# Neural-network predictions for possibly hypothetical materials

AlAs0.4375Sb0.5625/Al0.25Ga0.75As0.5Sb0.5 on InP(001); ML-HSE06 + spin-orbit coupling (remark: this method failed a lab check); conduction band offset (second layer relative to the first layer) -0.16 eV
AlGaP (Al fraction 0.3125)/AlP heterojunction, strained to Al0.3125Ga0.6875As (001); ML-HSE06 + spin-orbit coupling (remark: this method failed a lab check); conduction band offset (second layer relative to the first layer) -0.27 eV
CdS0.6875Se0.3125/In0.25Al0.75Sb on InAs(001); ML-HSE06 + spin-orbit coupling (remark: this method failed a lab check); conduction band offset (second layer relative to the first layer) 1.15 eV
InAsP (P fraction 0.6875)/AlAs heterojunction, strained to InP (001); ML-HSE06 + spin-orbit coupling (remark: this method failed a lab check); conduction band offset (second layer relative to the first layer) 0.48 eV